Formula & Space group & Method & Maximum phonon gap [cm^-1] \\
\hline
monoclinic NaSmW2O8 & C2/c & ML-r2SCAN & 51 \\